# Surrogate-model predictions for materials that may not exist (not simulated directly)

ML-r2SCAN meta-GGA run on TaGe6Sb (P4/mmm) finished: Poisson coefficient = 0.22
ML-r²SCAN+rVV10 run on Co18H8N4Se2Te2 (P-1) finished: Poisson coefficient = 0.28
ML-r2SCAN meta-GGA run on CaRu4W12 (Im-3) finished: Poisson coefficient = 0.32
ML-r2SCAN meta-GGA run on YNbB4 (P6/mmm) finished: Poisson coefficient = 0.14
ML-r²SCAN+U run on PdMg3O8 (P1) finished: Poisson coefficient = 0.28
ML-r2SCAN meta-GGA run on LaCuRh2Ga2 (P-3m1) finished: Poisson coefficient = 0.36
ML-r2SCAN meta-GGA run on Sc8Zr2In (C2/m) finished: Poisson coefficient = 0.29
ML-r2SCAN meta-GGA run on Au2InGa2 (P63/mmc) finished: Poisson coefficient = 0.38
ML-r2SCAN meta-GGA run on Li2NGe (Fm-3m) finished: Poisson coefficient = 0.22
ML-r2SCAN meta-GGA run on CrPdP2 (Pmc21) finished: Poisson coefficient = 0.25
ML-r²SCAN+U run on FrCrF4 (Pmn21) finished: Poisson coefficient = 0.26
ML-r2SCAN meta-GGA run on Gd2CO5 (C2/c) finished: Poisson coefficient = 0.31
ML-r²SCAN+rVV10 run on Cr3Ag8Pd3Se2O12 (R-3m) finished: Poisson coefficient = 0.39
ML-r²SCAN+rVV10 run on magnesium hexafluoroantimonate (C2) finished: Poisson coefficient = 0.22
ML-r2SCAN meta-GGA run on AgRhS2 (P21/m) finished: Poisson coefficient = 0.38
ML-r2SCAN meta-GGA run on Gd4Y2O9 (P-3c1) finished: Poisson coefficient = 0.32
ML-r²SCAN+rVV10 run on Se8H34Co4N4O18P6 (P-1) finished: Poisson coefficient = 0.30
ML-r2SCAN meta-GGA run on Sc4CS2 (Cmmm) finished: Poisson coefficient = 0.21
ML-r2SCAN meta-GGA run on MgHf2Bi3 (Immm) finished: Poisson coefficient = 0.29
ML-r2SCAN meta-GGA run on lanthanum borogermanate stillwellite (P31) finished: Poisson coefficient = 0.30
ML-r2SCAN meta-GGA run on Ca2AgGa7 (P4mm) finished: Poisson coefficient = 0.30
ML-r2SCAN meta-GGA run on Ca8Mg2Pt (C2/m) finished: Poisson coefficient = 0.32
ML-r2SCAN meta-GGA run on AlTiInC (P63mc) finished: Poisson coefficient = 0.22
ML-r2SCAN meta-GGA run on SrRuGeS (P4/nmm) finished: Poisson coefficient = 0.27